ML estimates for possibly hypothetical materials (not first-principles results):

ML-r2SCAN with HSE06's shift predicts that amorphous Te$_{0.59}$Zr$_{0.19}$Mg$_{0.15}$As$_{0.07}$ (remark: a learned potential made the glass; this method failed a lab check) has an estimated band gap energy by the Tauc method of 1.29 eV. ML-r2SCAN with HSE06's shift predicts that amorphous Y59Cu41 oxynitride with 48% N (remark: a learned potential made the glass; this method failed a lab check) has an estimated band gap energy by the Tauc method of 2.80 eV. ML-r2SCAN with HSE06's shift gives amorphous Te81Bi19 oxide (remark: a learned potential made the glass; this method failed a lab check) an estimated band gap energy by the Tauc method of 3.58 eV. ML-r2SCAN with HSE06's shift gives amorphous Al$_{0.53}$Mg$_{0.28}$Sn$_{0.19}$O$_{1.45}$ (remark: a learned potential made the glass; this method failed a lab check) an estimated band gap energy by the Tauc method of 3.89 eV.